Estimates, from a fitted model

# ML-estimated electrical resistivity ρ [μΩ cm]; ML-estimated Debye temperature [K]; ML-estimated highest optical mode frequency [cm⁻¹]; ML-estimated room-temperature thermal conductivity [W/(m K)]
Nb0.95V0.05B2 is 14 865 827 82
Mo11As10 is 52 435 308 25.5
CePtIn3.1Zn0.9 is 37 220 199 21.5
YTaAs is 120 275 244 9.3
Nd2Ge5Fe3 is 170 327 279 3.25
OCd2 is 40 205 344 13.5
Er0.3Yb0.7HoIr2Y2 is 66 186 202 5.2
Pr(Sb3Mg)4 is 100 221 226 4.39
SrSb2 is 110 203 165 1.25
ScRh3B0.34C0.66 (Pm-3m) is 54 397 638 6.0
TmP is 55 345 238 9.8
Ni2Sb3 is 22 277 253 36.5
InCoAsO is 120 270 501 10.3
LaN2 is 120 391 1295 10.1
Au0.85Ag0.15 is 3.1 173 151 235
ErNi4Cl is 61 321 324 14.1
Sr3FeO (Pm-3m) is 170 212 264 1.20
Sn(Hf3S4)2 is 130 284 358 7.5
Al2Re3O (P4132) is 130 329 537 7.9
Ce0.47Nd0.53B6 is 24 701 1286 47.5
YbV5Si3 is 120 482 469 6.9
TmB1.5Cu4.5 is 24 344 582 32.7
Tb2Sb is 140 233 163 7.2
Ca3PbNi is 64 233 218 6.5